Estimates from a network trained on simulations for materials that may not exist

ML-r²SCAN run on Tm2InS6 (Amm2) finished: elastic shear modulus = 32.9 GPa
ML-r²SCAN run on orthorhombic samarium tantalum zinc antimonide (SmTa₄Zn₃Sb₉) (No. 44) finished: elastic shear modulus = 56 GPa
ML-r²SCAN run on O2CaAu4Al (R-3m) finished: elastic shear modulus = 29.8 GPa
ML-r2SCAN+rVV10 run on orthorhombic ordered GaSb₀.₈₇₅As₀.₁₂₅ (No. 57) finished: elastic shear modulus = 33.7 GPa
ML-r2SCAN+rVV10 run on Al2Zn5In5Ga3Te8S12 (P-1) finished: elastic shear modulus = 19.4 GPa
ML-r²SCAN run on orthorhombic SrIrAl₄ intermetallic (No. 51) finished: elastic shear modulus = 50 GPa
ML-r2SCAN+rVV10 run on triclinic Cd₂Ga₆CoSn₃As₁₂ (No. 2) finished: elastic shear modulus = 35.0 GPa
ML-r²SCAN run on orthorhombic molybdenum cobalt boride (Mo₂CoB₂) (No. 71) finished: elastic shear modulus = 210 GPa
ML-r2SCAN+rVV10 run on ZrSc6P2SeS2 (Ima2) finished: elastic shear modulus = 67 GPa
ML-r²SCAN run on monoclinic tantalum tungsten oxide (Ta₁₂WO₃₃) (No. 5) finished: elastic shear modulus = 76 GPa
ML-r2SCAN+rVV10 run on rhombohedral ordered Sr₀.₅Ca₀.₅Te₀.₅S₀.₅ (No. 160) finished: elastic shear modulus = 30.3 GPa
ML-r²SCAN run on cubic CdAg₃HgPd₁₃ intermetallic (No. 221) finished: elastic shear modulus = 40.4 GPa
ML-r²SCAN run on CrNi31 (I4/mmm) finished: elastic shear modulus = 104 GPa
ML-r2SCAN+U run on orthorhombic Sr₂Pb₂MgFeO₆ (No. 26) finished: elastic shear modulus = 36.8 GPa
ML-r²SCAN run on orthorhombic LaScO₂Se (No. 63) finished: elastic shear modulus = 45.5 GPa
ML-r2SCAN+rVV10 run on monoclinic AuNb₃Si₆N₁₂ (No. 15) finished: elastic shear modulus = 64 GPa